Surrogate-model predictions

Crystal	Method	Remark	W_sep [J/m²]
Fm-3m Au(111) on C2/m Ta2Te3(20-1)	ML-estimated r2SCAN+rVV10	-	0.76
Fd-3m ZnAl2O4(100) on R-3m NaLuS2(10-14)	ML-estimated r2SCAN+rVV10	-	1.58
I4/mmm ZrH2(101) on P-3m1 ZrTe2(0001)	ML-estimated r2SCAN+rVV10	-	0.69
Re (0001)/ReO3 (110) interface	ML-estimated r2SCAN+rVV10	this method has passed no lab check, and failed one on pairs that react	1.56